Estimates, from a fitted model

Table. ML-estimated shear modulus G [GPa].
RhSi2 = 49
CNiPt2 = 68
minrecordite C2CaO6Zn = 44
hexagonal Dy0.4Sm0.6 (P6_3/mmc, no. 194) = 20
CsLiO = 12
Ca3Mg2Sb4 = 26
Al0.8Cu3.476Co2.844W0.88 = 71
Al2BaO7Sc2 = 69
I4/mmm Sc(MnGe)2 = 58
V2Cr3C3 = 140
cubic GaInO6Sr2 (Fm-3m, no. 225) = 61
FeLiMo = 44
H0.5V0.75Cr0.25O2 = 66
Ba0.92Ni4Sb6.03Sn5.97 = 45
CIn2S = 40
Zr2AlO0.91N0.09 = 80
KCo3NiB3F18 = 20
P3Tc2 = 120
BaDy2Al2O7 = 100
Ba2Pb2S3Se = 21
R-3 ZrBe2O4 = 100
La0.8Nd0.2 = 15
TiSi3Ge2 = 78
MgGeAs2 (magnesium germanium arsenide) = 27
La2O5Zr = 61
C4NdSiTi6 = 120
PrNbO4 (praseodymium niobate) = 51
Ba3Sn1.46Bi1.54Se8 = 20
B6CeW2 = 170
Cl2Ge2O5 = 11
InSb2Ti = 38
Cu2FeGa = 47